Surrogate-model predictions

crystal & method & remark & separation work [J m-2] \\
\hline
Pm-3m MgPd(100) on P42/mnm MgF2(110) & ML-estimated r²SCAN+rVV10 & this method failed a lab check: work of separation & 0.9 \\